Machine-learning estimates, not calculations

Task: estimate the ML-HSE06 result for mobile interstitial I in the +1 charge state in TiO2 (I41/amd) (anatase).
Answer: kinetic barrier to long-range diffusion 1.07 eV

Task: estimate the ML-estimated HSE06 result for Si occupying one C site next to one Mg atom in place of a host Si atom in 4H-SiC (P63mc).
Answer: binding energy associated with Mg_Si(+1) + Si_C(+1) + h⁺ → Mg_Si–Si_C(+3) 2.82 eV